Estimated by a model fitted to DFT

When P4/mmm TiAl(101) on P-421m BaSe3(100) is calculated with estimated r2SCAN+rVV10 (remark: this method failed a lab check: work of separation), the interfacial work of separation is 2.5 J m⁻².